Machine-learning estimates, not calculations

Q: What does surrogate r2SCAN+rVV10 give for Fm-3m LiBr(110) on P31c Si3N4(10-10)?
A: The interfacial work of separation is 1.28 J m⁻².

Task: estimate the surrogate r2SCAN+rVV10 result for tantalum nitride (11-20) (P-6m2) grown on β-TeO3 (01-12) (remark: this method failed a lab check: work of separation).
Answer: interfacial work of separation 5.78 J m⁻²

Q: What does surrogate r2SCAN+rVV10 give for full-Heusler Co2FeAl (110) grown on hexagonal SrAg5 (0001)?
A: The interfacial work of separation is 2.53 J m⁻².

Q: What does surrogate r2SCAN+rVV10 give for P4/mmm MnGa(001) on Cmcm NiB(111)?
A: The interfacial work of separation is 3.84 J m⁻².

Q: What does surrogate r2SCAN+rVV10 give for hexagonal hafnium diboride (10-11) grown on fcc copper (111)?
A: The interfacial work of separation is 3.45 J m⁻².

Q: What does surrogate r2SCAN+rVV10 give for P-4m2 AlGaAs2(112) [zincblende (110)] on Pn-3m Ag2O(110)?
A: The interfacial work of separation is 1.56 J m⁻².

Task: estimate the surrogate r2SCAN+rVV10 result for monoclinic Gd3BiO3 (100) grown on orthorhombic SrN6 (011).
Answer: interfacial work of separation 0.89 J m⁻²

Task: estimate the surrogate r2SCAN+rVV10 result for P63/mmc La(0001) on P-1 HfZrO4(101) [baddeleyite (-101)] (remark: this method failed a lab check: work of separation).
Answer: interfacial work of separation 1.77 J m⁻²

Q: What does surrogate r2SCAN+rVV10 give for orthorhombic dicalcium germanide (100) grown on chalcopyrite silver indium telluride (001)?
A: The interfacial work of separation is 1.78 J m⁻².

Task: estimate the surrogate r2SCAN+rVV10 result for orthorhombic copper diselenide (010) grown on trigonal platinum disulfide (0001) (remark: this method failed a lab check: work of separation).
Answer: interfacial work of separation 0.27 J m⁻²

Task: estimate the surrogate r2SCAN+rVV10 result for α-W (110) grown on rhombohedral antimony triiodide (01-12) (remark: this method failed a lab check: work of separation).
Answer: interfacial work of separation 1.95 J m⁻²

Task: estimate the surrogate r2SCAN+rVV10 result for tetragonal copper dialuminide (211) grown on face-centered cubic silver (110).
Answer: interfacial work of separation 2.16 J m⁻²

Q: What does surrogate r2SCAN+rVV10 give for trigonal selenium (10-10) grown on tetragonal copper indium sulfide (101)?
A: The interfacial work of separation is 0.4 J m⁻².

Q: What does surrogate r2SCAN+rVV10 give for CaF2-type nickel disilicide (110) grown on double perovskite tricalcium tungstate (001) (remark: this method failed a lab check: work of separation)?
A: The interfacial work of separation is 1.31 J m⁻².

Task: estimate the surrogate r2SCAN+rVV10 result for orthorhombic vanadium monoboride (010) grown on tetragonal chromium dioxide (100).
Answer: interfacial work of separation 3.84 J m⁻²

Task: estimate the surrogate r2SCAN+rVV10 result for hexagonal nickel arsenide (10-10) grown on fcc copper (100).
Answer: interfacial work of separation 2.18 J m⁻²

Q: What does surrogate r2SCAN+rVV10 give for Fm-3m Au(111) on P63/mmc Nb4AlC3(0001)?
A: The interfacial work of separation is 3.52 J m⁻².

Task: estimate the surrogate r2SCAN+rVV10 result for rhombohedral nickel subsulfide (10-11) grown on orthorhombic niobium monoboride (010).
Answer: interfacial work of separation 3.47 J m⁻²

Task: estimate the surrogate r2SCAN+rVV10 result for tetragonal diplatinum silicide (100) grown on rhombohedral barium hexafluorogermanate (01-12) (remark: this method failed a lab check: work of separation).
Answer: interfacial work of separation 0.5 J m⁻²

Q: What does surrogate r2SCAN+rVV10 give for hexagonal Pt2B (0001) grown on cubic ScAuSn (110) (remark: this method failed a lab check: work of separation)?
A: The interfacial work of separation is 3.31 J m⁻².

Task: estimate the surrogate r2SCAN+rVV10 result for CuAu-type NbIr (101) grown on orthorhombic silver thioarsenate (010) (remark: this method failed a lab check: work of separation).
Answer: interfacial work of separation 2.55 J m⁻²

Task: estimate the surrogate r2SCAN+rVV10 result for orthorhombic CaTi2O4 (001) grown on tetragonal tellurium dioxide (100) (remark: this method failed a lab check: work of separation).
Answer: interfacial work of separation 2.29 J m⁻²

Q: What does surrogate r2SCAN+rVV10 give for tetragonal copper(I) sulfide (101) grown on cubic lithium sulfide (110)?
A: The interfacial work of separation is 0.64 J m⁻².

Q: What does surrogate r2SCAN+rVV10 give for α-Al (110) grown on 4H-CdBr2 (0001) [4H polytype] (remark: this method failed a lab check: work of separation)?
A: The interfacial work of separation is 0.25 J m⁻².